Surrogate-model predictions for possibly hypothetical materials

We ran ML-r2SCAN+rVV10 shifted to the HSE06 gap on Rb6Mg3GeTe6Se3 [Ibam] and found that its efficiency of an ideal solar cell 0.5 μm thick by direct absorption is 18 %.
When amorphous YAlON (41.4 at.% Y, 7.3 at.% Al, 7.7 at.% O and 43.6 at.% N) is calculated with ML-r2SCAN+rVV10 (remark: a learned potential made the glass), the mean bond length is 2.35 Å.
When Cu3Ga2 [C2/m] is calculated with ML-r2SCAN, the transverse sound speed is 2.2 km/s.
We ran ML-r2SCAN+rVV10 on Fm-3m ThSe(100) on P42/mnm SnO2(101) and found that its interface dipole is -2.7 eV.
We ran ML-r2SCAN on Rh3CuPt2 [Pc] (remark: probably metallic, and in good metals electrons carry most of the heat) and found that its minimum lattice thermal conductivity is 1.0 W/(m K).
We ran ML-r2SCAN on lithium zinc vanadate [Cmcm] and found that its hole mass (along c) is 1.8 m_e.
When Cs4La2InHg2Au [Cccm] is calculated with ML-r2SCAN, the interband ε2 (0.75 eV) is 24.
When InScWO6 [P-31c] is calculated with ML-r2SCAN, the estimated least direct gap slope with log volume is -2.4 eV.